Predictions of a model fitted to DFT for materials that may not exist.

Calculations on the P2₁/m MoTe₂(001)/P2/c ScTaO₄(110) contact with ML-r²SCAN+rVV10 with HSE06 band edges (remark: this method failed a lab check) yield an electron injection barrier of 2.81 eV.
Calculations on the Fm3̄m CoSi₂(111)/P2/c YTaO₄(001) contact with ML-r²SCAN+rVV10 with HSE06 band edges (remark: this method failed a lab check) yield an electron injection barrier of 1.06 eV.
Calculations on the I4₁/amd YSi₂(101)/Pbam Pb₃O₄(110) contact with ML-r²SCAN+rVV10 with HSE06 band edges (remark: this method failed a lab check) yield an electron injection barrier of 0.14 eV.
With ML-r²SCAN+rVV10 with HSE06 band edges, we obtain for the P6₃22 Ni₃N(0001)/P3̄m1 SrZn₂As₂(101̄1) contact (remark: this method failed a lab check) an electron injection barrier of 0.44 eV.
Calculations on the I4₁md TaP(001)/F4̄3m CdS(110) contact with ML-r²SCAN+rVV10 with HSE06 band edges (remark: this method failed a lab check) yield an electron injection barrier of 0.09 eV.
With ML-r²SCAN+rVV10 with HSE06 band edges, we obtain for the Im3̄m W(110)/I4₁/amd NbBO₄(110) contact (remark: this method failed a lab check) an electron injection barrier of 0.55 eV.
Calculations on P-3m1 Ti2O(10-10) on I4mm BaSrTi2O6(100) [perovskite (110)], fit 2 with ML-r²SCAN+rVV10 with HSE06 band edges (remark: this method failed a lab check) yield an electron injection barrier of 0.06 eV.
Calculations on the P4₂/mnm RuO₂(100)/P2₁3 RuGe(110) contact with ML-r²SCAN+rVV10 with HSE06 band edges (remark: this method failed a lab check) yield an electron injection barrier of 0.44 eV.